Learned estimates of DFT results for real and hypothetical materials.

[ML-r²SCAN with HSE06's shift] melt-quenched amorphous Lu2O3-TiO2 (43.9 mol% Lu2O3, balance TiO2) (remark: a learned potential made the glass; this method failed a lab check): estimated Tauc gap = 4.39 eV
[ML-r²SCAN with HSE06's shift] amorphous Si72Al15Y13 oxide (remark: a learned potential made the glass; this method failed a lab check): estimated Tauc gap = 6.66 eV
[ML-r²SCAN with HSE06's shift] melt-quenched amorphous In2O3-WO3-ZrO2 (33.3 mol% In2O3 and 29.3 mol% ZrO2, balance WO3) (remark: a learned potential made the glass; this method failed a lab check): estimated Tauc gap = 3.91 eV
[ML-r²SCAN with HSE06's shift] amorphous Al68Hf32 oxynitride with 23% N (remark: a learned potential made the glass; this method failed a lab check): estimated Tauc gap = 4.43 eV
[ML-r²SCAN with HSE06's shift] amorphous Al55K30P10Li5 oxide (remark: a learned potential made the glass; this method failed a lab check): estimated Tauc gap = 5.38 eV
[ML-r²SCAN with HSE06's shift] melt-quenched amorphous HfO2-Al2O3-Y2O3 (25.7 mol% Al2O3 and 17.1 mol% Y2O3, balance HfO2) (remark: a learned potential made the glass; this method failed a lab check): estimated Tauc gap = 5.70 eV
[ML-r²SCAN with HSE06's shift] melt-quenched amorphous As26Ge39Se35 (remark: a learned potential made the glass; this method failed a lab check): estimated Tauc gap = 0.79 eV
[ML-r²SCAN with HSE06's shift] amorphous Si93Ni7 oxynitride with 7% N (remark: a learned potential made the glass; this method failed a lab check): estimated Tauc gap = 5.66 eV